Estimated by a model fitted to DFT

| crystal | theory | remark | W_sep [J/m²] |
|---|---|---|---|
| YNi2(100) on Ti3O(10-11) | ML-predicted r2SCAN+rVV10 | - | 3.74 |
| CuTe(001) on RbSmS2(10-14) | ML-predicted r2SCAN+rVV10 | this method failed a lab check: work of separation | 0.29 |
| TaN-terminated Ta2N(10−11)/Ni(111) interface | ML-predicted r2SCAN+rVV10 | this method has passed no lab check, and failed one on pairs that react | 3.39 |
| P63/mmc Tb(0001) on P63/mmc Nb2AlC(0001) | ML-predicted r2SCAN+rVV10 | - | 3.43 |
| TaAs2(10-1) on YbPd(110) | ML-predicted r2SCAN+rVV10 | - | 1.91 |
| Sr(10-10) on Na(100) | ML-predicted r2SCAN+rVV10 | - | 0.53 |
| LaSb(100) on AcCl3(10-10) | ML-predicted r2SCAN+rVV10 | this method failed a lab check: work of separation | 0.38 |
| Ti3Ge(110) on MgTe2(110) | ML-predicted r2SCAN+rVV10 | this method failed a lab check: work of separation | 2.11 |
| BiO2(100) on SnO(001) | ML-predicted r2SCAN+rVV10 | - | 0.29 |
| P6/mmm NbB2(10-11) on R-3m PdCoO2(01-12) | ML-predicted r2SCAN+rVV10 | - | 2.24 |
| V3S(101) on Ti3O(10-10) | ML-predicted r2SCAN+rVV10 | - | 3.72 |
| Y5Ge3(10-10) on Pt6Si5(001) | ML-predicted r2SCAN+rVV10 | - | 3.27 |
| MgPd(110) on Gd2BiO2(103) | ML-predicted r2SCAN+rVV10 | - | 1.35 |
| Pm-3m HoHg(110) on I4/mmm Ba2PbO4(110) | ML-predicted r2SCAN+rVV10 | this method failed a lab check: work of separation | 2.75 |
| Pnma NiGe(001) on Pnma ZrGe(001) | ML-predicted r2SCAN+rVV10 | - | 2.1 |
| Au(100) on ThS2(100) | ML-predicted r2SCAN+rVV10 | this method failed a lab check: work of separation | 0.89 |
| Mg-terminated MgB2(0001)/RuAl(110) interface | ML-predicted r2SCAN+rVV10 | this method has passed no lab check, and failed one on pairs that react | 3.16 |
| InTe(110) on LaPt2(110) | ML-predicted r2SCAN+rVV10 | - | 1.98 |
| Zr(0001) on Si(100) | ML-predicted r2SCAN+rVV10 | this method failed a lab check: work of separation | 3.61 |
| NiSi(111) on BPO4(100) | ML-predicted r2SCAN+rVV10 | this method failed a lab check: work of separation | 0.55 |
| Ag(100) on CoGa(110) | ML-predicted r2SCAN+rVV10 | - | 2.33 |
| Ho(10-11) on ZrC(100) | ML-predicted r2SCAN+rVV10 | - | 2.63 |
| P63/mmc Zr(0001) on Fd-3m ZnGa2O4(111) | ML-predicted r2SCAN+rVV10 | this method failed a lab check: work of separation | 3.96 |
| P4/nmm ZrS(001) on P4/nmm TaMoN(001) | ML-predicted r2SCAN+rVV10 | - | 0.98 |